Approximate values from a learned model for known or invented materials (not calculations)

lithium silver lead fluoride (LiAgPb2F6) in R-3, No. 148 / ML-r²SCAN / predicted least direct gap slope with log volume: 0.78 eV
RbCr2AsO10 in P-1 / ML-r²SCAN / predicted least direct gap slope with log volume: 0.30 eV
ordered Sr0.5Ca0.5NbAsO6 in P312, No. 149 / ML-r²SCAN / predicted least direct gap slope with log volume: -0.83 eV
silver tantalum fluoride (AgTa2F12) in P-1, No. 2 / ML-r2SCAN+rVV10 / predicted least direct gap slope with log volume: 0.70 eV
CdAlSbTe in R3m, No. 160 / ML-r2SCAN+rVV10 / predicted least direct gap slope with log volume: -5.38 eV
Ni2TiF8 in C2/m / ML-r2SCAN+U / predicted least direct gap slope with log volume: 0.74 eV
BaLaInO4 in P21/c / ML-r²SCAN / predicted least direct gap slope with log volume: -6.06 eV
thallium telluride (Tl2Te5) in P212121, No. 19 / ML-r2SCAN+rVV10 / predicted least direct gap slope with log volume: 2.43 eV